Estimates, from a fitted model

compound | ML-estimated bulk modulus [GPa]
Ba0.25Pb0.75IF = 26
BH$_{7}$O$_{13}$S$_{2}$Zn$_{2}$ = 39
NdFe0.36Os1.64Si2 = 150
Ag$_{3}$Al$_{2}$I$_{9}$ = 13
IrMnP = 190
Fe2Li4O5 = 110
EuNiSn$_{3}$ = 62
Ag$_{2}$Se$_{3}$Zr = 48